Task: estimate the ML-r2SCAN+rVV10 result for hexagonal Er2H8C5N4F2 (P6_3mc, #186).
Answer: electron band mass 1.98 mₑ

Q: What does ML-r2SCAN+rVV10 give for monoclinic CdGa2I8 (C2/m, #12)?
A: The electron band mass is 0.68 mₑ.

Q: What does ML-r²SCAN give for tetragonal As2GeS3Zn4 (I-4m2, #119)?
A: The electron band mass is 0.148 mₑ.

Q: What does ML-r2SCAN+U give for rhombohedral Cl18F5Fe3SrTi4 (R-3m, #166)?
A: The electron band mass is 15.5 mₑ.